Estimates, from a fitted model

# ML-estimated Debye characteristic temperature [K]; ML-estimated thermal conductivity [W/(cm K)]; ML-estimated bulk modulus B [GPa]; ML-estimated volume per atom [Å³]; ML-estimated shear modulus [GPa]
SrAsP is 278, 0.014, 44, 25.0, 27
Ce(Ge3N)4 is 335, 0.071, 80, 17.83, 46
HoMg4Mn is 305, 0.11, 51, 22.3, 30
Li3Zn2TaO6 is 465, 0.019, 120, 9.83, 61
Rh0.35Ir0.73Ge is 240, 0.075, 170, 15.19, 71
Hf3Sb2 is 220, 0.042, 110, 21.9, 50
Bi2Co3PtO8 is 319, 0.022, 130, 12.20, 50
Dy0.2Lu0.8MnSi is 344, 0.031, 110, 17.76, 66
V0.57Nb0.43 is 308, 0.18, 170, 15.74, 39
Sr2CuTe0.68W0.32Se6 is 194, 0.0051, 37, 26.2, 16
LiSnPt2 is 223, 0.63, 160, 15.36, 41
HfP3 is 403, 0.10, 120, 16.77, 68
Se2TaTl is 141, 0.050, 53, 23.6, 20
Na3Cu2SbSe6 is 196, 0.0074, 29, 24.0, 13
CsCu2As2 is 185, 0.078, 32, 23.9, 16
FePrC is 314, 0.051, 110, 16.40, 46
TaAl4W is 404, 0.12, 160, 15.58, 100
LaSbSeSO is 223, 0.014, 54, 23.1, 27
Hf2Ni0.64Fe0.36 (I4/mcm) is 195, 0.067, 120, 18.19, 32
GeN (R-3m) is 444, 0.57, 80, 13.69, 64
platinum diboride (PtB2) is 404, 0.41, 270, 9.63, 100
PdPb3 is 134, 0.16, 58, 24.9, 15
SmYGe3 is 293, 0.10, 77, 21.7, 44
CaMnB4 is 842, 0.14, 160, 9.92, 140
Zr6PdGa2 is 288, 0.10, 110, 20.5, 49
Ba0.42Ni4Sb5.07Sn6.93 is 269, 0.21, 80, 22.5, 43
MoP0.94Sb0.06 is 545, 0.42, 210, 14.71, 130
Al2.5802V0.0798O5P2 is 557, 0.075, 80, 13.58, 51
Sr2CuTe0.56W0.44O6 is 396, 0.022, 130, 12.49, 58
Rh3Mo0.2Nb0.8 is 442, 0.41, 260, 14.36, 140
MgCaAu is 221, 0.50, 52, 23.6, 21
Ga7Li3Sc3Si5 is 411, 0.11, 74, 17.00, 50